ML estimates (not first-principles results)

formula  space group  case  functional  result
AgCrTiS4  #3  -  ML-r²SCAN  bulk modulus B 67 GPa
RuPt3  #166  -  ML-r²SCAN  predicted band gap 0.0 eV
PbTiO3 (lead(II) titanate)  #161  (11-20) surface plane  ML-r2SCAN+U  surface energy σ 1.0 J/m^2
TaRu2(010) surface  #65  -  ML-r²SCAN  electron work function 4.6 eV